| Formula | Method | Remark | Result |
|---|---|---|---|
| InAs/GaAsSb (Sb content 68.75%) heterostructure, strained to InAs₀.₈₁₂₅P₀.₁₈₇₅ (110) | ML-HSE06+SOC | this method failed a lab check | valence band discontinuity ΔE_v (positive if higher in InAs) -0.48 eV |
| In₀.₀₆₂₅Al₀.₈₇₅Ga₀.₀₆₂₅N/AlGaN (Al content 18.75%) heterostructure, strained to Al₀.₅Ga₀.₅N (0001) | ML-HSE06+SOC | this method failed a lab check | valence band discontinuity ΔE_v (positive if higher in In₀.₀₆₂₅Al₀.₈₇₅Ga₀.₀₆₂₅N) -0.46 eV |
| In0.6875Al0.25Ga0.0625As0.5625P0.4375/In0.25Al0.75As0.5Sb0.5 on GaSb(001) | ML-HSE06+SOC | this method failed a lab check | valence band discontinuity ΔE_v (positive if higher in In₀.₆₈₇₅Al₀.₂₅Ga₀.₀₆₂₅As₀.₅₆₂₅P₀.₄₃₇₅) -0.18 eV |
| In₀.₃₇₅Al₀.₅Ga₀.₁₂₅As₀.₁₈₇₅P₀.₈₁₂₅/AlGaAs (Al content 43.75%) heterostructure, strained to GaAs (001) | ML-HSE06+SOC | this method failed a lab check | valence band discontinuity ΔE_v (positive if higher in In₀.₃₇₅Al₀.₅Ga₀.₁₂₅As₀.₁₈₇₅P₀.₈₁₂₅) -0.39 eV |
| CdS/Al₀.₈₁₂₅Ga₀.₁₈₇₅As₀.₅₆₂₅P₀.₄₃₇₅ heterostructure, strained to GaSb (110) | ML-HSE06+SOC | this method failed a lab check | valence band discontinuity ΔE_v (positive if higher in CdS) -1.12 eV |
| In₀.₄₃₇₅Ga₀.₅₆₂₅As₀.₃₇₅Sb₀.₆₂₅/InAlSb (In content 50%) heterostructure, strained to In₀.₂₅Al₀.₇₅Sb (001) | ML-HSE06+SOC | this method failed a lab check | valence band discontinuity ΔE_v (positive if higher in In₀.₄₃₇₅Ga₀.₅₆₂₅As₀.₃₇₅Sb₀.₆₂₅) 0.10 eV |
| AlAsSb (Sb content 18.75%)/GaAsP (P content 75%) heterostructure, strained to GaP (001) | ML-HSE06+SOC | this method failed a lab check | valence band discontinuity ΔE_v (positive if higher in AlAs₀.₈₁₂₅Sb₀.₁₈₇₅) 0.32 eV |
| CdS₀.₂₅Se₀.₄₃₇₅Te₀.₃₁₂₅/GaAsSb (Sb content 93.75%) heterostructure, strained to InAs₀.₉₃₇₅Sb₀.₀₆₂₅ (001) | ML-HSE06+SOC | this method failed a lab check | valence band discontinuity ΔE_v (positive if higher in CdS₀.₂₅Se₀.₄₃₇₅Te₀.₃₁₂₅) -1.09 eV |
| AlGaAs (Al content 12.5%)/InGaP (In content 62.5%) heterostructure, strained to GaAs (001) | ML-HSE06+SOC | this method failed a lab check | valence band discontinuity ΔE_v (positive if higher in Al₀.₁₂₅Ga₀.₈₇₅As) 0.35 eV |
| InP/Al0.875Ga0.125Sb on InAs(001) | ML-HSE06+SOC | this method failed a lab check | valence band discontinuity ΔE_v (positive if higher in InP) -0.56 eV |
| In0.25Al0.75N/Al0.125Ga0.875N on Mg0.25Zn0.75O(0001) | ML-HSE06+SOC | this method failed a lab check | valence band discontinuity ΔE_v (positive if higher in In₀.₂₅Al₀.₇₅N) -0.19 eV |
| In₀.₂₅Ga₀.₇₅As₀.₂₅Sb₀.₇₅/In₀.₈₇₅Al₀.₁₂₅As₀.₈₁₂₅P₀.₁₈₇₅ heterostructure, strained to InP (001) | ML-HSE06+SOC | this method failed a lab check | valence band discontinuity ΔE_v (positive if higher in In₀.₂₅Ga₀.₇₅As₀.₂₅Sb₀.₇₅) 0.80 eV |
| InAs0.25P0.75/In0.875Ga0.125As on GaSb(110) | ML-HSE06+SOC | this method failed a lab check | valence band discontinuity ΔE_v (positive if higher in InAs₀.₂₅P₀.₇₅) -0.22 eV |
| MgZnO (Mg content 18.75%)/GaN heterostructure, strained to Cd₀.₁₂₅Zn₀.₈₇₅O (0001) | ML-HSE06+SOC | this method failed a lab check | valence band discontinuity ΔE_v (positive if higher in Mg₀.₁₈₇₅Zn₀.₈₁₂₅O) -0.17 eV |
| GaN/InGaN (In content 6.25%) heterostructure, strained to ZnO (0001) | ML-HSE06+SOC | this method failed a lab check | valence band discontinuity ΔE_v (positive if higher in GaN) -0.02 eV |
| AlSb/In₀.₁₂₅Al₀.₃₇₅Ga₀.₅Sb heterostructure, strained to InAs (001) | ML-HSE06+SOC | this method failed a lab check | valence band discontinuity ΔE_v (positive if higher in AlSb) -0.33 eV |
| InP/Al0.75Ga0.25As0.375Sb0.625 on InP(001) | ML-HSE06+SOC | this method failed a lab check | valence band discontinuity ΔE_v (positive if higher in InP) -0.68 eV |
| InAlAs (In content 25%)/Zn₀.₈₁₂₅Cd₀.₁₈₇₅S₀.₈₇₅Se₀.₁₂₅ heterostructure, strained to Ge (110) | ML-HSE06+SOC | this method failed a lab check | valence band discontinuity ΔE_v (positive if higher in In₀.₂₅Al₀.₇₅As) 1.19 eV |
| GaAs0.5Sb0.5/AlP0.8125Sb0.1875 on InAs0.625P0.375(001) | ML-HSE06+SOC | this method failed a lab check | valence band discontinuity ΔE_v (positive if higher in GaAs₀.₅Sb₀.₅) 0.58 eV |
| In₀.₂₅Ga₀.₇₅As₀.₆₈₇₅Sb₀.₃₁₂₅/In₀.₅Al₀.₅As₀.₇₅Sb₀.₂₅ heterostructure, strained to InAs (001) | ML-HSE06+SOC | this method failed a lab check | valence band discontinuity ΔE_v (positive if higher in In₀.₂₅Ga₀.₇₅As₀.₆₈₇₅Sb₀.₃₁₂₅) 0.37 eV |
| Si₀.₃₁₂₅Ge₀.₆₅₆₂₅Sn₀.₀₃₁₂₅/SiGe (Ge content 62.5%) heterostructure, strained to Si₀.₇₈₁₂₅Ge₀.₂₁₈₇₅ (001) | ML-HSE06+SOC | this method failed a lab check | valence band discontinuity ΔE_v (positive if higher in Si₀.₃₁₂₅Ge₀.₆₅₆₂₅Sn₀.₀₃₁₂₅) 0.15 eV |
| In0.0625Al0.125Ga0.8125As/In0.5Al0.1875Ga0.3125As on InP(001) | ML-HSE06+SOC | this method failed a lab check | valence band discontinuity ΔE_v (positive if higher in In₀.₀₆₂₅Al₀.₁₂₅Ga₀.₈₁₂₅As) 0.19 eV |
| InAlN (In content 12.5%)/In₀.₂₅Al₀.₃₁₂₅Ga₀.₄₃₇₅N heterostructure, strained to In₀.₂₅Ga₀.₇₅N (0001) | ML-HSE06+SOC | this method failed a lab check | valence band discontinuity ΔE_v (positive if higher in In₀.₁₂₅Al₀.₈₇₅N) -0.29 eV |
| Al0.6875Ga0.3125As0.4375P0.1875Sb0.375/Cd0.125Mg0.875S on GaAs(001) | ML-HSE06+SOC | this method failed a lab check | valence band discontinuity ΔE_v (positive if higher in Al₀.₆₈₇₅Ga₀.₃₁₂₅As₀.₄₃₇₅P₀.₁₈₇₅Sb₀.₃₇₅) 2.54 eV |